ScZr2Ge4 (I4/mmm), (101) surface by an ML model of the study of adsorption in HSE06 (starting from r2SCAN's structures) => fluorine adsorption energy calculated with the HSE06 hybrid functional -1.56 eV
β-Al₁.₂₅Ga₀.₇₅O₃/β-Al₀.₂₅In₀.₅Ga₁.₂₅O₃, pseudomorphic on β-Al₀.₅Ga₁.₅O₃(2̄01) by an ML model of a dielectric-dependent hybrid+SOC (remark: this method failed a lab check) => CBM of β-Al₀.₂₅In₀.₅Ga₁.₂₅O₃ relative to β-Al₁.₂₅Ga₀.₇₅O₃ -1.19 eV
Fe₂I₂O₂Sr (I4/mmm, No. 139) by ML-r2SCAN => electronic contribution to the dielectric constant from r2SCAN 4.98
Au2LaTa6O3Am15 (P-31c) by ML-r2SCAN+rVV10 => formation energy per atom -0.68 eV per atom
melt-quenched amorphous (TeO₂)₀.₅₄₅(BaO)₀.₃₈₅(Na₂O)₀.₀₇ by ML-r2SCAN with HSE06's shift (remark: a learned potential made the glass; this method failed a lab check) => predicted Tauc band gap 3.77 eV
MnNbNi₂O₈ (Cmmm, No. 65) by ML-r2SCAN+U => predicted band gap 0.00 eV
In₅Ir₆La₅Ru₂Si₂ (C2, No. 5) by ML-r2SCAN => bare plasma frequency ωpl 2.18 eV
C₉F₁₁N₃O₂ (Cc, No. 9) by ML-r2SCAN+rVV10 => effective mass (holes) 15.1 m₀
caesium orthovanadate (Cs₃VO₄) (Pnma, No. 62), (100) surface by ML-r2SCAN+rVV10 => IP 4.22 eV
TaVPt14 (P4/mmm) by ML-r2SCAN => bare plasma frequency ωpl 4.27 eV
Pd/a-Al₂O₃ stack, interfacial oxygen 7 nm⁻² by ML-r2SCAN (remark: a learned potential made the glass; this method failed a lab check) => Φm,eff 6.46 eV
CaCu₄Sn₂ (I4/mcm, No. 140) by ML-r2SCAN => formation energy per atom -0.21 eV per atom
Ba₂Se₃(310) (Cmc2₁, No. 36), from the bulk band edges by ML-r2SCAN => IP 4.40 eV
SrSnO₃/SrZr₀.₂₅Hf₀.₇₅O₃, pseudomorphic on NdScO₃(001) by an ML model of a dielectric-dependent hybrid+SOC (remark: this method failed a lab check) => VBM of SrSnO₃ relative to SrZr₀.₂₅Hf₀.₇₅O₃ -0.15 eV
Ni3Zr on amorphous HfO2 by ML-r2SCAN (remark: a learned potential made the glass; this method failed a lab check) => Φm,eff 3.91 eV
ordered Si₀.₅Ge₀.₅PbO₄ (C2/m, No. 12) by ML-r2SCAN+U+rVV10 => shear modulus G 86 GPa